These calculated values have been blurred a little, so none is exact

1. baddeleyite-type HfO2, Sn-Sr pair (Sn_Hf–Sr_Hf): approximate DFT-HSE06 (remark: the host may rearrange around Sn_Hf–Sr_Hf(+1); a lower state of Sn_Hf–Sr_Hf(+1) may be missing; the host may rearrange around Sn_Hf–Sr_Hf(0)) charge-state transition level (+/0) referenced to the VBM 0.55 eV